# Approximate values from a learned model for materials that may not exist

Al(001) on SnO2(100) (rutile structure) by ML-r2SCAN+rVV10 with HSE06 band edges → electron barrier -0.67 eV
Mo alloyed with Nb (T = 850 K) by ML-r2SCAN meta-GGA → free energy of segregation to grain boundaries -0.11 eV
Li2TeO2F4 (I4/m) by ML-r2SCAN meta-GGA → hole mass 8.6 m_e
amorphous B70Ta17Nb13 oxide by ML-r2SCAN with HSE06's shift (remark: a learned potential made the glass; this method failed a lab check) → estimated Tauc gap 4.74 eV
In₀.₁₈₇₅Al₀.₁₈₇₅Ga₀.₆₂₅N/In₀.₀₆₂₅Al₀.₁₈₇₅Ga₀.₇₅N heterojunction (substrate: GaN(0001)) by ML-HSE06 with spin–orbit coupling (remark: this method failed a lab check) → hole barrier from the first layer into the second 0.13 eV
Cu₃SrS₃ (P6₃/m), (101̄0) surface plane by ML-RPBE → adsorption energy of S by RPBE 0.19 eV
tavorite lithium manganese hydroxyphosphate by ML-HSE06 hybrid DFT → estimated band gap 3.19 eV
NaSr2IO6 (Fm-3m) by ML-r2SCAN meta-GGA → mean electron mass 0.50 m_e
gold, dilute-limit Ga incorporation by ML-r2SCAN meta-GGA → heat of solution from its element -0.22 eV
AgCaPO4 (P21/c), Al on Ca's site by ML-DD-RSH-CAM (remark: further charges may be stable) → transition level above valence band (+1/0) 4.83 eV
non-crystalline GaSiAsSe (atomic ratio Ga:Si:As:Se = 21:14:36:29) by ML-r2SCAN+D3 (remark: a learned potential made the glass) → formation energy -0.26 eV/atom
Y4FeS7 (C2/m), (010) surface, from the bulk band edges by ML-r2SCAN meta-GGA → ionization energy 4.61 eV
non-crystalline Si–B–O–N (31.3 at.% Si, 8.8 at.% B, 27.5 at.% O and 32.3 at.% N) by ML-r2SCAN with HSE06's shift (remark: a learned potential made the glass; this method failed a lab check) → estimated Tauc gap 4.96 eV
Ga₃ScN₄ (Cm), point defect Hf_Sc by ML-HSE06 hybrid DFT (remark: further charges may be stable) → transition level above valence band (+1/0) 3.38 eV
β-AlGa₀.₇₅In₀.₂₅O₃/β-Al₁.₅In₀.₂₅Ga₀.₂₅O₃ heterojunction (substrate: β-Ga₂O₃(2̄01)) by an ML model of a dielectric-dependent hybrid with spin–orbit coupling (remark: this method failed a lab check) → hole barrier from the first layer into the second 0.14 eV
Ti₂Ga₂O₇ (P1̄) by ML-r2SCAN meta-GGA → bulk modulus 187 GPa